Approximate values from a learned model for known or invented materials

| Formula | Space group | System | Theory | Remark | Result |
|---|---|---|---|---|---|
| monoclinic LaMg9Pd3 | C2/m, no. 12 | - | ML-DFT-r2SCAN | - | shear modulus 25.2 GPa |
| monoclinic ZrMg2Al (110) surface | C2, no. 5 | - | ML-DFT-r2SCAN | - | work function Φ 3.63 eV |
| trigonal LiTi2S4 (0001) surface | P-3m1, no. 164 | - | ML-RPBE | - | ΔE_H (RPBE) 0.43 eV |
| tetragonal Sr2Zn15SiNi4Ag2 | P4/mmm, no. 123 | - | ML-DFT-r2SCAN | - | Drude plasma frequency 4.46 eV |
| monolayer HfSe2/Tl(10-10) | - | - | ML-r2SCAN+rVV10 | - | unrelaxed work of separation W_sep 0.48 J/m^2 |
| PbHfO3/K0.5Ag0.5TaO3 heterojunction, pseudomorphic on PbHfO3(001) | - | - | an ML model of a dielectric-dependent hybrid + SOC | this method failed a lab check | electron barrier from PbHfO3 into K0.5Ag0.5TaO3 -0.53 eV |
| Al0.5625Ga0.4375As/GaAs0.6875P0.3125 on GaAs(001) | - | - | ML-HSE06 + SOC | this method failed a lab check | hole barrier from Al0.5625Ga0.4375As into GaAs0.6875P0.3125 -0.24 eV |
| Be(OH)2 | P212121 | Be on H's site, in the growth that favours it most | ML-r2SCAN with HSE06 band edges | further charges may be stable | defect formation energy E^f for a mid-gap Fermi level 1.63 eV |
| orthorhombic Ca2Hf5ZnAg5Bi4 | Fmmm, no. 69 | - | ML-DFT-r2SCAN | - | predicted band gap 0.00 eV |
| Si52Te31Se17 glass | - | - | ML-r2SCAN+rVV10 | a learned potential made the glass | formation energy -0.03 eV atom⁻¹ |
| cubic Al4P2At2I2BrCl (211) surface | Fm-3m, no. 225 | - | ML-DFT-r2SCAN | - | E_vac − E_VBM 5.74 eV |
| crystalline ZnTiN2 on a-Al2O3, interfacial oxygen 7 nm⁻² | - | - | ML-DFT-r2SCAN | a learned potential made the glass; this method failed a lab check | effective gate work function φm,eff 5.39 eV |
| CuMg6CoO8 | P4/mmm | - | ML-r2SCAN+U | - | Drude plasma frequency 1.58 eV |
| Al0.5625Ga0.4375As0.1875P0.8125/InP heterojunction, pseudomorphic on GaAs(001) | - | - | ML-HSE06 + SOC | this method failed a lab check | hole barrier from Al0.5625Ga0.4375As0.1875P0.8125 into InP -0.25 eV |
| orthorhombic RaGaSb | Pnma, no. 62 | - | ML-r2SCAN+rVV10 | - | Drude plasma frequency 0.62 eV |
| CoLiPtO4 | C2/c | - | ML-DFT-r2SCAN | - | electron band mass 2.02 m_0 |
| BaTeO3 | R3c | (10-11) surface | ML-DFT-r2SCAN | - | E_surf 0.39 J/m^2 |
| monoclinic NdAs2O4Cl | Cc, no. 9 | - | ML-DFT-HSE06 | - | electronic part of the relative permittivity (εel) 3.71 |
| orthorhombic Sc3GaGe (110) surface | Cmmm, no. 65 | - | ML-DFT-r2SCAN | - | E_surf 1.40 J/m^2 |
| P63mc ZnO(10-10) on P63/mmc C(0001) | - | - | ML-r2SCAN+rVV10 | this method failed a lab check | work of separation 0.43 J/m^2 |
| orthorhombic YAlO3(100)/cubic NaCl(100) heterointerface, coincidence cell 2 | - | - | ML-r2SCAN+rVV10 with HSE06 band edges | - | hole barrier from YAlO3 into NaCl 0.31 eV |
| monoclinic Rb2CaCd2O4 | C2/m, no. 12 | - | ML-DFT-r2SCAN | - | predicted band gap 1.74 eV |
| triclinic Cs7SiAs7OS14 | P1, no. 1 | - | ML-r2SCAN+rVV10 | - | predicted band gap 2.14 eV |
| monoclinic GdSbO4 | C2/c, no. 15 | - | ML-r2SCAN and PBEsol | - | static dielectric constant ε0 15.8 |
| orthorhombic LaFeO3 (121) surface | Pnma, no. 62 | - | ML-DFT-r2SCAN | - | E_vac − E_VBM 5.40 eV |
| tetragonal BaAl4ZnTeAs12 | I-4, no. 82 | - | ML-DFT-r2SCAN | - | r2SCAN high-frequency relative permittivity 11.0 |
| SiGe (Ge content 75%)/SiSn (Sn content 12.5%) heterojunction, pseudomorphic on In0.8125Al0.1875P(001) | - | - | ML-HSE06 + SOC | this method failed a lab check | hole barrier from Si0.25Ge0.75 into Si0.875Sn0.125 0.29 eV |
| Co(0001)/TiSi-terminated Mn5Si3-type Ti5Si3(10−11) | - | - | ML-r2SCAN+rVV10 | this method failed a lab check | work of separation 3.80 J/m^2 |
| GaN channel with an a-Ti0.7Lu0.3O1.85 dielectric | - | - | ML-r2SCAN with hybrid band edges | a learned potential made the glass; this method failed a lab check | conduction band offset (Ti0.7Lu0.3O1.85 minus GaN) 0.79 eV |
| orthorhombic InAlN2 | Pna21, no. 33 | N vacancy hopping, ion charge: -3, path: the easiest | ML-r2SCAN on a learned potential's paths | - | migration barrier Em 1.95 eV |
| orthorhombic V4CuNiO12 (012) surface | Amm2, no. 38 | from the bulk band edges | ML-DFT-r2SCAN | - | E_vac − E_VBM 7.68 eV |
| tetragonal Y2Hf2O5Se2 | I4/mmm, no. 139 | N-on-O substitution (NO) | ML-DFT-HSE06 | further charges may be stable | charge-state transition level (0/-1) referenced to the VBM 0.09 eV |